Calculated results with some random noise added

compound  space group  case  method  remark  result
baddeleyite (zirconia)  -  magnesium replacing zirconium next to nitrogen replacing oxygen (Mg_Zr–N_O)  approximate HSE06  -  binding energy (positive if they attract) (between neutral defects) 2.94 eV
bixbyite indium oxide  Ia-3, #206  magnesium replacing indium next to an indium-site vacancy (Mg_In–V_In)  approximate HSE06  Mg_In–v_In(-4) may not be converged  binding energy (positive if they attract) (Mg_In(-1) + v_In(-3) → Mg_In–v_In(-4)) -0.89 eV
baddeleyite-type hafnium oxide  -  yttrium replacing hafnium next to interstitial copper (Y_Hf–Cu_i)  approximate HSE06  -  binding energy (positive if they attract) (Y_Hf(-1) + Cu_i(+2) → Y_Hf–Cu_i(+1)) 0.81 eV
4H-silicon carbide  -  gallium replacing silicon next to oxygen replacing carbon (Ga_Si–O_C)  approximate HSE06  -  binding energy (positive if they attract) (Ga_Si(-1) + O_C(0) → Ga_Si–O_C(-1)) 0.45 eV
zinc-blende ZnS  -  chlorine replacing sulfur next to sodium replacing zinc (Cl_S–Na_Zn)  approximate HSE06  -  binding energy (positive if they attract) (Fermi level at the conduction band's bottom) 1.38 eV
wurtzite zinc oxide  P6_3mc, #186  zinc divacancy (V_Zn–V_Zn)  approximate HSE06  -  binding energy (positive if they attract) (v_Zn(-2) + v_Zn(-1) → v_Zn–v_Zn(-3)) 0.05 eV
beta-silicon nitride  -  hafnium replacing silicon next to silicon on the nitrogen site (Hf_Si–Si_N)  approximate HSE06  -  binding energy (positive if they attract) (Hf_Si(0) + Si_N(+1) → Hf_Si–Si_N(+1)) 0.04 eV
β-gallium oxide  C2/m, #12  calcium replacing gallium next to indium replacing gallium (Ca_Ga–In_Ga)  approximate HSE06  -  binding energy (positive if they attract) (between neutral defects) 0.16 eV
diamond cubic silicon  -  bismuth at a substitutional site next to interstitial hydrogen (Bi_Si–H_i)  approximate HSE06  -  binding energy (positive if they attract) (Fermi level at mid-gap) 0.46 eV
wurtzite aluminum nitride  -  aluminum-site vacancy next to interstitial hydrogen (V_Al–H_i)  approximate HSE06  v_Al can rearrange into a lower defect  binding energy (positive if they attract) (v_Al(-3) + H_i(+1) → v_Al–H_i(-2)) 4.71 eV
alpha-Al2O3  R-3c  Mg on Al's site next to Zn on Al's site  approximate HSE06  -  binding energy (positive if they attract) (Mg_Al(0) + Zn_Al(0) → Mg_Al–Zn_Al(0)) 0.51 eV
2H-MoS2  P63/mmc  Re on Mo's site next to a vacancy of Mo  approximate HSE06  the donor level of Re_Mo is probably too deep  binding energy (positive if they attract) (between neutral defects) 1.51 eV
MgO  Fm-3m  Al on Mg's site next to B on Mg's site  approximate HSE06  Al_Mg–B_Mg can rearrange into a lower defect  binding energy (positive if they attract) (Al_Mg(+1) + B_Mg(0) → Al_Mg–B_Mg(+1)) 0.52 eV
cubic indium phosphide  F-43m, #216  silicon replacing indium next to silicon replacing indium (Si_In–Si_In)  approximate HSE06  -  binding energy (positive if they attract) (Fermi level at mid-gap) -0.48 eV
wurtzite GaN  P63mc  Ge on Ga's site next to interstitial N  approximate HSE06  -  binding energy (positive if they attract) (Fermi level at the valence band's top) -0.93 eV
alpha-SnO  P4/nmm  In on Sn's site next to Y on Sn's site  approximate HSE06  -  binding energy (positive if they attract) (Fermi level at mid-gap) 0.63 eV
zinc-blende Si0.5Ge0.5  -  carbon replacing silicon next to a germanium-site vacancy (C_Si–V_Ge), ordered alloy phase  approximate HSE06  C_Si–v_Ge(0) can rearrange into a lower defect; C_Si(0) can rearrange into a lower defect; v_Ge(0) can rearrange into a lower defect  binding energy (positive if they attract) (Fermi level at the valence band's top) 0.12 eV
diamond-cubic Ge  Fd-3m  In on Ge's site next to P on Ge's site  approximate HSE06  -  binding energy (positive if they attract) (Fermi level at the valence band's top) 0.84 eV
HfSiO4 (hafnium silicate)  I4_1/amd, #141  fluorine replacing oxygen next to yttrium replacing hafnium (F_O–Y_Hf)  approximate HSE06  -  binding energy (positive if they attract) (F_O(+1) + Y_Hf(-1) → F_O–Y_Hf(0)) 0.81 eV
C  Fd-3m  Be on C's site next to Be on C's site  approximate HSE06  -  binding energy (positive if they attract) (between neutral defects) 3.59 eV
zinc-blende boron nitride  -  carbon replacing boron next to a nitrogen-site vacancy (C_B–V_N)  approximate HSE06  C_B–v_N can rearrange into a lower defect; v_N can rearrange into a lower defect  binding energy (positive if they attract) (C_B(+1) + v_N(0) → C_B–v_N(+1)) 2.36 eV